Properties predicted by machine learning for known or invented materials:

Task: estimate the ML model of an optimally tuned hybrid with spin-orbit coupling result for GaInK$_{2}$S$_{4}$ [R3, #146].
Answer: predicted bandgap 4.4 eV

Q: What does ML-r²SCAN and r²SCAN+rVV10 give for spinel CdLu$_{2}$Se$_{4}$?
A: The electronic dielectric constant is 6.6.

Q: What does ML-r²SCAN with HSE06 band edges give for the H interstitial in Ga$_{2}$La$_{2}$O$_{7}$Sr [P4$_{2}$/mnm, #136] (at the allowed chemical potentials that minimize its formation energy) (remark: further charges may be stable)?
A: The formation energy with the Fermi level at midgap is 0.9 eV.

Task: estimate the ML-r²SCAN+rVV10 result for Ti$_{2}$S (2L) (remark: this method failed a lab check).
Answer: work of adhesion (W$_{ad}$) 0.46 J/m2

Q: What does ML-DFT (r2SCAN) give for Ge$_{4}$Mo$_{7}$NbSi$_{12}$ [P6$_{3}$/mmc, #194]?
A: The G-modulus is 158 GPa.

Q: What does ML-r²SCAN+rVV10 give for Sb$_{2}$Se$_{2}$S (2L) (remark: this method failed a lab check)?
A: The work of adhesion (W$_{ad}$) is 0.30 J/m2.

Task: estimate the ML-HSEsol result for monoclinic Ga2 S1 Se1 Te1 [Cc, no. 9] (remark: without LO-TO splitting).
Answer: top zone-centre optical mode 378 cm⁻¹

Q: What does ML-r²SCAN+D3 give for a-Ge$_{0.16}$S$_{0.84}$ (remark: a learned potential made the glass)?
A: The predicted electronic gap not counting tail states is 2.5 eV.

Q: What does ML-hybrid DFT (HSE06) give for RaC2O4·H2O [C2/m]?
A: The electronic dielectric constant is 2.5.

Task: estimate the ML-DFT (r2SCAN) result for Al$_{3}$LaO$_{12}$V$_{4}$ [R32, #155] (remark: without LO-TO splitting).
Answer: top zone-centre optical mode 756 cm⁻¹

Task: estimate the ML-hybrid DFT (HSE06) result for a Ru atom occupying a S lattice site in S$_{2}$TeZn$_{3}$ [Cc, #9] (remark: further charges may be stable).
Answer: trap level E$_{t}$ − E$_{v}$ (0/-) 1.2 eV

Task: estimate the ML-r²SCAN+rVV10 result for amorphous Ge10In12Se78 (remark: a learned potential made the glass).
Answer: energy of formation -0.2 eV/atom

Task: estimate the ML-r²SCAN+rVV10 result for InRh$_{3}$ [P6$_{3}$/mmc, #194].
Answer: G-modulus 64 GPa

Q: What does ML-r²SCAN+rVV10 with HSE06 band edges give for Mg$_{2}$GeO$_{4}$(111) (Fd$\bar{3}$m) with a Ti$_{3}$Al(0001) (P6$_{3}$/mmc) overlayer (remark: this method failed a lab check)?
A: The barrier height Φ$_{Bn}$ is 0.8 eV.

Q: What does ML-DFT (r2SCAN) give for the (310) surface plane of A15 SnTa$_{3}$?
A: The surface energy is 2.2 J/m2.

Q: What does an ML model of a dielectric-dependent hybrid + SOC give for BiScO3/Sr0.5Pb0.5Zr0.25Ti0.75O3 on K0.5Na0.5TaO3(001) (remark: this method failed a lab check)?
A: The conduction band offset of Sr$_{0.5}$Pb$_{0.5}$Zr$_{0.25}$Ti$_{0.75}$O$_{3}$ with respect to BiScO$_{3}$ is -0.9 eV.

Task: estimate the ML model of the study of adsorption in HSE06+D4 (starting from r²SCAN's structures) result for the (130) surface plane of AlHf$_{3}$N [Cmcm, #63].
Answer: HSE06-D4 E$_{ad}$ of N -3.0 eV

Q: What does an ML model of a learned potential give for amorphous Sr-Si-La-O (cation ratio Sr:Si:La = 56:22:22)?
A: The mass density (ρ) is 4.5 g/cm³.

Task: estimate the ML-DFT (r2SCAN) result for amorphous SiO2/HfO2 with an oxide layer of 75% Ti and 25% Ce (remark: a learned potential made the glass; this method failed a lab check; the HfO2 is largely crystalline).
Answer: ΔVt -0.30 V

Task: estimate the ML-r²SCAN+rVV10 result for amorphous Zr53W47 oxynitride with 20% N (remark: a learned potential made the glass).
Answer: Young's modulus (Y) 100 GPa

Task: estimate the ML-r²SCAN with HSE06 band edges result for a Nb atom occupying a Th lattice site in Ag$_{2}$Cl$_{6}$Th [P$\bar{6}$2m, #189] (remark: further charges may be stable).
Answer: trap level E$_{t}$ − E$_{v}$ (+/0) 1.7 eV

Q: What does ML-DFT (r2SCAN) give for Cu$_{3}$Ga$_{3}$Mn$_{2}$Pd$_{4}$ [Fddd, #70]?
A: The G-modulus is 44 GPa.

Q: What does ML-r²SCAN+rVV10 give for the B-terminated Mo$_{2}$B(001) (CuAl2 structure)–CuZn(110) interface (remark: this method failed a lab check)?
A: The separation work is 3.2 J/m2.

Q: What does ML-DFT (r2SCAN) give for Co$_{2}$SrTh [I4$_{1}$md, #109]?
A: The bulk modulus K is 41 GPa.